Estimated by a model fitted to DFT

formula, symmetry, case, method, remark, result
ZnTe, F-43m, "C migration by the vacancy mechanism, zinc-blende, on Te's site, paired with a vacancy of Te, charge +2", ML-HSE06, -, migration barrier 1.71 eV
cubic magnesium oxide (MgO), "Fm-3m, #225", lithium–chlorine complex (Li_{Mg}–Cl_{i}), ML-estimated HSE06, -, binding energy (positive if they attract) (Li_Mg(-1) + Cl_i(+1) → Li_Mg–Cl_i(0)) 1.18 eV
wurtzite ZnO, P63mc, Ti on Zn's site next to interstitial Li, ML-HSE06, -, binding energy (positive if they attract) (Ti_Zn(+2) + Li_i(+1) → Ti_Zn–Li_i(+3)) -0.97 eV
hexagonal silicon carbide (SiC), "P63mc, #186", "nitrogen diffusing interstitially, 4H, charge state +1", ML-predicted r2SCAN, -, migration barrier 2.46 eV
sinoite (disilicon dinitride oxide), -, chlorine–nickel complex (Cl_{O}–Ni_{i}), estimated HSE06, -, binding energy (positive if they attract) (Fermi level at mid-gap) 0.39 eV
BN, F-43m, As on N's site next to Cd on B's site, surrogate HSE06, -, binding energy (positive if they attract) (As_N(0) + Cd_B(0) → As_N–Cd_B(0)) 0.83 eV
trigonal silica (SiO2), "P3221, #154", "vacancy-assisted diffusion of substitutional selenium on oxygen sites, α-quartz, charge state +2", estimated r2SCAN, -, migration barrier 3.94 eV
orthorhombic yttrium fluoride (YF3), "Pnma, #62", "copper diffusing interstitially, orthorhombic, charge state +2", surrogate r2SCAN, -, migration barrier 1.54 eV
wurtzite gallium nitride, -, hafnium–sulfur complex (Hf_{Ga}–S_{N}), ML-estimated HSE06, -, binding energy (positive if they attract) (Hf_Ga(+1) + S_N(+1) → Hf_Ga–S_N(+2)) -0.75 eV
GaAs, F-43m, "C migration by the vacancy mechanism, zinc-blende, on As's site, paired with a vacancy of As, charge 0", surrogate r2SCAN, -, migration barrier 2.57 eV
β-Ga2O3, C2/m, K on Ga's site next to P on Ga's site, ML-predicted HSE06, shallow levels aren't counted, transition level above valence band (+1/0) 1.05 eV
orthorhombic hafnium oxide (HfO2), "Pca21, #29", lutetium–lutetium complex (Lu_{Hf}–Lu_{Hf}), surrogate HSE06, shallow levels aren't counted, transition level above valence band (+2/+1) 0.38 eV
diamond cubic silicon, "Fd-3m, #227", antimony–manganese complex (Sb_{Si}–Mn_{i}), ML-estimated HSE06, -, binding energy (positive if they attract) (Sb_Si(+1) + Mn_i(0) + e⁻ → Sb_Si–Mn_i(0)) 0.2 eV
zinc blende aluminum arsenide, -, gallium–tellurium complex (Ga_{As}–Te_{As}), ML-estimated HSE06, -, binding energy (positive if they attract) (between neutral defects) 1.8 eV
hexagonal lanthanum oxide, "P-3m1, #164", iron–gallium complex (Fe_{La}–Ga_{La}), ML-estimated HSE06, shallow levels aren't counted, transition level above valence band (+1/0) 1 eV
monoclinic HZO (HfZrO4), "Pc, #7", "germanium–yttrium complex (Ge_{Zr}–Y_{Zr}), modeled as an ordered alloy", ML-estimated HSE06, -, binding energy (positive if they attract) (Ge_Zr(+1) + Y_Zr(0) → Ge_Zr–Y_Zr(+1)) 0.36 eV